single-layer InSe in contact with Ru(0001) | ML-r2SCAN+rVV10 | W$_{ad}$ (unrelaxed) 1.5 J m-2
single-layer PbI$_2$ in contact with Pb(100) | ML-r2SCAN+rVV10 | W$_{ad}$ (unrelaxed) 0.2 J m-2
monolayer Bi2Te3 on Pd(110) | ML-r2SCAN+rVV10 | W$_{ad}$ (unrelaxed) 2.6 J m-2
single-layer α-In$_2$Se$_3$ (tetrahedral In down) in contact with ZrSiS | ML-r2SCAN+rVV10 | W$_{ad}$ (unrelaxed) 0.3 J m-2